Estimated by a model fitted to DFT

## BaSnO₃(100) [Pm3̄m]/InPS₄(100) [I4̄]
ML-predicted r2SCAN+rVV10 results
W_sep: 0.31 J m⁻²

## Au(110) [Fm3̄m]/Co₂Si(001) [Pnma]
ML-predicted r2SCAN+rVV10 results
W_sep: 2.83 J m⁻²

## Rh(100) [Fm3̄m]/CuI(111)B [F4̄3m]
ML-predicted r2SCAN+rVV10 results
remark: this method failed a lab check: work of separation
W_sep: 1.72 J m⁻²

## MoB₂(101̄4) [R3̄m]/NbN(100) [Fm3̄m]
ML-predicted r2SCAN+rVV10 results
W_sep: 2.85 J m⁻²

## In(101) on AlF3(10−10) (rhombohedral trifluoride structure)
ML-predicted r2SCAN+rVV10 results
remark: this method failed a lab check: a work of adhesion's change between two substrates
W_sep: 0.2 J m⁻²

## YH₂(110) [Fm3̄m]/Au(100) [Fm3̄m]
ML-predicted r2SCAN+rVV10 results
W_sep: 2.23 J m⁻²

## TiO2-terminated cubic perovskite-structured SrTiO₃(001) with a Nb(110) overlayer
ML-predicted r2SCAN+rVV10 results
remark: this method failed a lab check: a work of adhesion's change between two substrates
W_sep: 2.76 J m⁻²

## WTe₂(001) [Pmn2₁]/NbP(001) [I4₁md]
ML-predicted r2SCAN+rVV10 results
W_sep: 1.83 J m⁻²

## Ta-terminated TaN(101̄1) (tungsten carbide type) with a Rh(001) overlayer
ML-predicted r2SCAN+rVV10 results
remark: this method has passed no lab check, and failed one on pairs that react
W_sep: 5.37 J m⁻²

## CrO₂(101) [P4₂/mnm]/Ta₅B₆(010) [Cmmm]
ML-predicted r2SCAN+rVV10 results
W_sep: 2.97 J m⁻²

## ZrRu(100) [Pm3̄m]/Sm(0001) [P6₃/mmc]
ML-predicted r2SCAN+rVV10 results
W_sep: 4.12 J m⁻²

## N-terminated δ-MoN-structured MoN(112̄0) with a Ca(001) overlayer
ML-predicted r2SCAN+rVV10 results
remark: this method has passed no lab check, and failed one on pairs that react
W_sep: 2.42 J m⁻²

## Al(001) on WO2(100) (tugarinovite structure)
ML-predicted r2SCAN+rVV10 results
remark: this method has passed no lab check, and failed one on pairs that react
W_sep: 2.08 J m⁻²

## Co₂FeAl(110) [Fm3̄m]/Ni₃Si(110) [Pm3̄m]
ML-predicted r2SCAN+rVV10 results
W_sep: 4.34 J m⁻²

## Re(0001) [P6₃/mmc]/CaMg₂Sb₂(101̄1) [P3̄m1]
ML-predicted r2SCAN+rVV10 results
remark: this method failed a lab check: work of separation
W_sep: 1.79 J m⁻²

## PrB₆(111) [Pm3̄m]/Re(0001) [P6₃/mmc]
ML-predicted r2SCAN+rVV10 results
W_sep: 3.36 J m⁻²